# Output of a DFT surrogate (not calculations)

| Crystal | Space group | Theory | n_o(589 nm) |
|---|---|---|---|
| potassium beryllium tin sulfide (K2BeSnS4) | I-42m | ML-r2SCAN shifted to the HSE06 gap | 2.2 |
| Na2AgRhCl6 | R3 | ML-r2SCAN shifted to the HSE06 gap | 2.1 |
| Ba6 Br2 I1 P3 | P-3m1 | ML-r2SCAN+rVV10 shifted to the HSE06 gap | 2.7 |
| lanthanum cerium molybdenum sulfide (LaCeMo2S8) | I-4 | ML-r2SCAN+U shifted to the HSE06 gap | 3.2 |
| yttrium cobalt iron oxide (Y2CoFeO6) | R-3 | ML-r2SCAN+U shifted to the HSE06 gap | 2.4 |
| Cs1 O6 Re1 S1 | P312 | ML-r2SCAN shifted to the HSE06 gap | 1.9 |
| strontium vanadium bismuth oxide (Sr4V2BiO15) | R3 | ML-r2SCAN shifted to the HSE06 gap | 2.0 |
| copper iron rhodium sulfide (CuFeRhS4) | P4122 | ML-r2SCAN+rVV10 shifted to the HSE06 gap | 3.6 |
| RbKNpO4 | I4mm | ML-r2SCAN shifted to the HSE06 gap | 1.9 |
| magnesium cadmium telluride (MgCdTe2) | P-4m2 | ML-r2SCAN shifted to the HSE06 gap with spin–orbit coupling | 2.8 |
| CuNbO3 | R-3c | ML-r2SCAN shifted to the HSE06 gap | 3.9 |
| lithium barium tin chloride (Li2BaSnCl6) | R3 | ML-r2SCAN+rVV10 shifted to the HSE06 gap | 1.9 |
| K2 Nb10 O29 Sb2 | R-3c | ML-r2SCAN+U shifted to the HSE06 gap | 2.4 |
| PtIrF6 | P-31c | ML-r2SCAN+U shifted to the HSE06 gap | 2.4 |
| Rb3Zr7BI20 | R-3c | ML-r2SCAN+rVV10 shifted to the HSE06 gap | 2.7 |
| Bi2MgHfO6 | R3 | ML-r2SCAN shifted to the HSE06 gap | 2.3 |
| mercury cobalt bromide (HgCoBr4) | P-42c | ML-r2SCAN+U+rVV10 shifted to the HSE06 gap | 2.2 |
| barium calcium iron fluoride (BaCaFeF6) | P-31c | ML-r2SCAN+U shifted to the HSE06 gap | 1.5 |
| As1 Ba1 Cl1 Sr1 | R3m | ML-r2SCAN+rVV10 shifted to the HSE06 gap | 2.8 |
| lithium magnesium tin sulfide (Li2MgSnS4) | I-4 | ML-r2SCAN+rVV10 shifted to the HSE06 gap | 2.2 |
| As6 Fr1 Li2 O24 Sb3 | P-3 | ML-r2SCAN shifted to the HSE06 gap | 1.7 |
| silver magnesium tin sulfide (Ag2MgSnS4) | P-4 | ML-r2SCAN shifted to the HSE06 gap | 2.6 |
| As2 Fe2 O7 Yb1 | R32 | ML-r2SCAN shifted to the HSE06 gap | 2.1 |
| cesium potassium manganese chloride (Cs2KMnCl6) | I4/mmm | ML-r2SCAN+U shifted to the HSE06 gap | 1.9 |